Compound  Space group  System  Functional  Remark  Result
orthorhombic Nb₂Ni₃S₈  Cmcm  interstitial Nb, at the defect's most favorable μ limit  ML-r²SCAN with HSE06 band edges  further charges may be stable  formation energy with Fermi level in mid gap 1.97 eV
GaN covered by Ti₀.₆Hf₀.₄O₂  -  -  ML-r²SCAN with hybrid band edges  a learned potential made the glass; this method failed a lab check  electron barrier 0.90 eV
cubic LuRuAl₂(311)  Fm-3m  -  ML-r2SCAN  -  work function 3.47 eV
monoclinic C₆H₂₀Cl₂N₄O₄S  C2/c  -  ML-HSE06  -  electronic permittivity 2.45
tetragonal ScRu₈  I4/mmm  neutral Ru vacancy, Ru-rich growth conditions  ML-r2SCAN  -  formation energy 1.65 eV
Td-WTe₂–ZrS₃ monolayer interface  -  -  ML-r²SCAN+rVV10 with HSE06 band edges  this method failed a lab check  electron barrier 0.20 eV
monoclinic Ni₂SeS₅  C2/c  -  ML-HSE06+D3  -  predicted band gap 1.06 eV
LaZn (110) on top of BeTe (110)  -  -  ML-r²SCAN+rVV10  this method failed a lab check  work of separation 1.32 J/m²
rhombohedral Ca₃Bi₂S₆(10-14)  R-3m  -  ML-r²SCAN+rVV10  -  surface energy 0.57 J/m²
4H-SiC covered by Hf₀.₆In₀.₄O₁.₃₁N₀.₃₃  -  -  ML-r²SCAN with hybrid band edges  a learned potential made the glass; this method failed a lab check  electron barrier -0.93 eV
NiRu in contact with ZrO₂  -  -  ML-r2SCAN  a learned potential made the glass  unrelaxed work of separation 2.00 J/m²
tetragonal HoTi₂Al₄  I4/mmm  -  ML-r2SCAN  -  bulk modulus 101 GPa